Predictions of a model fitted to DFT for real and hypothetical materials (not simulated directly).

We ran ML-r²SCAN+rVV10 on orthorhombic Ba2InSe5Y in Cmc2_1, #36 and found that its distance to the next conduction band is 0.44 eV.